ML-r²SCAN gives orthorhombic ScAlSi [#63] a bulk resistivity at room temperature of 14.6 uOhm cm. ML-r²SCAN gives orthorhombic LaZn2GaO5 [#63] a predicted VBM–CBM gap of 2.25 eV. an ML model of a dielectric-dependent hybrid + spin-orbit coupling predicts that the β-AlxIn1−xGaO3 (x = 0.75)/β-(AlxIn1−x)2O3 (x = 0.75) heterojunction, coherently strained to (001)-oriented β-Ga2O3 (remark: this method failed a lab check) has a ΔE_v (β-Al0.75In0.25GaO3 relative to β-Al1.5In0.5O3) of 0.23 eV. ML-r²SCAN gives orthorhombic KHg2 [#74] a plasma energy of 3.88 eV.